Surrogate-model predictions

RuAl(110) coating on B-ended ScB2(0001) by surrogate r2SCAN+rVV10 (remark: this method has passed no lab check, and failed one on pairs that react) => W_sep 5.1 J m-2
perovskite LaLuO3(001) with a cubic GaSb(110) overlayer by surrogate r2SCAN+rVV10 => W_sep 1.3 J m-2
TaN(10-10) [P-62m] with a tetragonal CoSn2(110) overlayer by surrogate r2SCAN+rVV10 => W_sep 2.4 J m-2
cubic C(110) with a CsCl-type YbIn(111) overlayer by surrogate r2SCAN+rVV10 (remark: this method failed a lab check: work of separation) => W_sep 2.7 J m-2
cubic Si(111) with a CsCl-type HoHg(110) overlayer by surrogate r2SCAN+rVV10 (remark: this method failed a lab check: work of separation) => W_sep 2.6 J m-2
trigonal Hf2N2S(0001) with a fcc Cu(100) overlayer by surrogate r2SCAN+rVV10 (remark: this method failed a lab check: work of separation) => W_sep 1.8 J m-2
triclinic Te3SeO8(001) with a monoclinic Y2GeO5(20-1) overlayer by surrogate r2SCAN+rVV10 => W_sep 0.7 J m-2
orthorhombic AlGaN2(100) [wurtzite (11-20)] with a delafossite PtCoO2(0001) overlayer by surrogate r2SCAN+rVV10 (remark: this method failed a lab check: work of separation) => W_sep 4.3 J m-2
Fddd RuAl2(101) on Fm-3m SrO(100) by surrogate r2SCAN+rVV10 => W_sep 1 J m-2
cubic SrF2(111) with a cubic VN(100) overlayer by surrogate r2SCAN+rVV10 (remark: this method failed a lab check: work of separation) => W_sep 0.6 J m-2
monoclinic NbTe2(20-1) with a rhombohedral PdCoO2(0001) overlayer by surrogate r2SCAN+rVV10 => W_sep 2.4 J m-2
fcc Cu(110) with a monoclinic Nb6C5(11-1) overlayer by surrogate r2SCAN+rVV10 => W_sep 3.4 J m-2
tetragonal CuInSe2(103) with a tetragonal Ba2CaWO6(101) overlayer by surrogate r2SCAN+rVV10 => W_sep 1.1 J m-2
cubic LaRh2(100) with a NaCl-type ThGe(100) overlayer by surrogate r2SCAN+rVV10 => W_sep 2.8 J m-2
monoclinic La2Si2O7(001) with a hexagonal WC(10-10) overlayer by surrogate r2SCAN+rVV10 (remark: this method failed a lab check: work of separation) => W_sep 1.2 J m-2
cubic HfO2(111) with a hexagonal Nb2AlC(0001) overlayer by surrogate r2SCAN+rVV10 (remark: this method failed a lab check: work of separation) => W_sep 2.2 J m-2
tetragonal ZnF2(101) with a tetragonal MgF2(101) overlayer by surrogate r2SCAN+rVV10 => W_sep 1.8 J m-2
tetragonal MoSi2(110) with a cubic ZrMo2(100) overlayer by surrogate r2SCAN+rVV10 => W_sep 4 J m-2
W(110) on Li2CO3(001) (zabuyelite structure) by surrogate r2SCAN+rVV10 (remark: this method failed a lab check: a work of adhesion's change between two substrates) => W_sep 0.5 J m-2
hexagonal MoSe2(0001) with a Mn5Si3-type Y5Si3(0001) overlayer by surrogate r2SCAN+rVV10 (remark: this method failed a lab check: work of separation) => W_sep 1.1 J m-2
rhombohedral Sb(0001) with a fcc Pt(100) overlayer by surrogate r2SCAN+rVV10 => W_sep 2.6 J m-2
hexagonal TaB2(10-11) with a 413 MAX phase AlTi4N3(0001) overlayer by surrogate r2SCAN+rVV10 => W_sep 4.7 J m-2
AgMg(110) coating on Ta-ended tungsten carbide-type TaN(0001) by surrogate r2SCAN+rVV10 (remark: this method has passed no lab check, and failed one on pairs that react) => W_sep 3.5 J m-2
Cmm2 V2MoO8(010) on P42/nmc ZrO2(100) by surrogate r2SCAN+rVV10 => W_sep 1.4 J m-2